Machine-learning estimates (not simulated directly).

CaSnO3(100) [Pnma]/SiO2(10-10) [P3_221] heterostructure, fit 3 | ML-r2SCAN+rVV10 with HSE06 band edges | valence-band offset (CaSnO3 minus SiO2) 0.92 eV
BaGeO3/Sr0.5Ca0.5Zr0.75Ti0.25O3 on Ba0.5Pb0.5Sn0.5Ti0.5O3(001) | an ML model of a dielectric-dependent hybrid with spin–orbit coupling (remark: this method failed a lab check) | valence-band offset (BaGeO3 minus Sr0.5Ca0.5Zr0.75Ti0.25O3) 0.44 eV
CsPt2Te3 in P-3m1 | ML-r2SCAN+rVV10 | bulk modulus B 27.3 GPa
β-Al0.25In0.5Ga1.25O3/β-In0.5Al0.5GaO3 heterojunction, pseudomorphic on β-Al0.25Ga1.75O3(001) | an ML model of a dielectric-dependent hybrid with spin–orbit coupling (remark: this method failed a lab check) | conduction-band offset (β-Al0.5In0.5GaO3 minus β-Al0.25In0.5Ga1.25O3) 0.16 eV
Na4MnO4 in Cmcm | ML-r²SCAN | shear elastic modulus 27.4 GPa
Pt(110) [Fm-3m]/Cu2O(110) [Pn-3m] Schottky contact | ML-r2SCAN+rVV10 with HSE06 band edges (remark: this method failed a lab check) | electron Schottky barrier 1.08 eV
Bi2O2(SO4) in P2_12_12 | ML-r2SCAN and r2SCAN+rVV10 | ε_s 32.0
Rb3Sb in P6_3/mmc, Ba dopant on a Rb site (Ba_Rb), in the growth that favours it most | ML-r2SCAN+rVV10 with HSE06 band edges (remark: further charges may be stable) | formation energy (E_F = E_g/2) -0.12 eV
FeHF2 in C2/c, temperature: 300 | ML-r²SCAN | direction-averaged phonon thermal conductivity of the isotopically pure crystal at 300 K from the Boltzmann transport equation with r2SCAN 5.4 W/m-K
(10-10) Hf2GeSb surface in P6_3/mmc | an ML model of the study of adsorption in HSE06 (starting from r2SCAN+rVV10's structures) | adsorption energy E_ads of S at the HSE06 level -2.23 eV
Pr2O2S(0001) [P-3m1] on a PbF2(111) [Fm-3m] substrate | ML-r2SCAN+rVV10 (remark: this method failed a lab check) | W_sep 1.13 J/m2
interface between Ti3Pd5 and InGaP2(110) | ML-r²SCAN | energy per unit interface area 0.07 J/m2
Zn3Cd2Te2S3 in Fm-3m | ML-r²SCAN | predicted band gap 0.28 eV
Nb5MoC6 in Pmma | ML-r²SCAN | orientation-averaged linear expansion coefficient α(300 K) 6.0 ×10⁻⁶ K⁻¹
Rb2Zn2ZrS5 in C2/m | ML-HSE06 | predicted band gap 1.74 eV
CrPd3S3Cl11 in C2/c, at 300 K | ML-r2SCAN+U+rVV10 | k_L (no isotope scattering) 1.33 W/m-K
amorphous SiO2/HfO2 stack with a layer of uranium oxide at a cation areal density of 10.9×10¹⁴ cm⁻² | ML-r²SCAN (remark: a learned potential made the glass; this method failed a lab check; the HfO2 is largely crystalline) | ΔV_T -0.257 V
Pt(111) on KTaO3(110) (cubic perovskite structure) | ML-r2SCAN+rVV10 with HSE06 band edges | electron Schottky barrier 0.33 eV
Co(0001) on MgSiN2(100) (β-NaFeO2 structure) | ML-r2SCAN+rVV10 with HSE06 band edges | electron Schottky barrier 3.14 eV
LiPr2TaO6 in P2_1/c, O vacancy defect (v_O) | ML-DD-RSH-CAM (remark: further charges may be stable; 4f levels left out) | (1+/0) CTL above the VBM 5.22 eV
Cs2Li2HfHgF10 in Fd-3m | ML-r²SCAN | electronic contribution to the dielectric constant from r2SCAN 2.25
Rb2Bi2(SeO3)3F2 in Cm, Sn on Bi's site, in the growth that favours it most | ML-r2SCAN with HSE06 band edges (remark: further charges may be stable) | formation energy (E_F = E_g/2) 1.30 eV
Ge0.29As0.42Te0.29 glass | ML-r2SCAN+rVV10 (remark: a learned potential made the glass) | E 28.9 GPa
InGa7N8 in Cm, pair of Ga_In and In_Ga antisite defects, charge: 0 | ML-r²SCAN | formation energy of a close antisite pair -0.44 eV
Ba3Y2F12 in P4/mbm, at 300 K | ML-r²SCAN | k_L (no isotope scattering) 1.45 W/m-K
Rb2CaSnO4 in I-4 | ML-GW (G₀W₀@r2SCAN) | predicted band gap 5.17 eV
Co0.28Si0.21C0.4N0.11 glass (density 2.854 g/cm³) | ML-r2SCAN+rVV10 (remark: a learned potential made the glass) | ΔE_f 0.15 eV atom⁻¹
YScO3/SrSn0.5Ti0.5O3 on KTaO3(001) | an ML model of a dielectric-dependent hybrid with spin–orbit coupling (remark: this method failed a lab check) | valence-band offset (YScO3 minus SrSn0.5Ti0.5O3) 0.29 eV
NaTaO3/LaLu0.25Al0.75O3 heterojunction, pseudomorphic on BaTiO3(001) | an ML model of a dielectric-dependent hybrid with spin–orbit coupling (remark: this method failed a lab check) | valence-band offset (NaTaO3 minus LaAl0.75Lu0.25O3) -0.29 eV
MgCd3Te2Se2 in Pm | ML-r²SCAN | ε_s 9.4
(0001) Ba3Nb2O8 surface in R-3m | ML-RPBE | DFT (RPBE) adsorption energy for N* 2.83 eV
C7H9Cl2O4Se in P-1 | ML-r2SCAN+rVV10 | E_f -0.41 eV atom⁻¹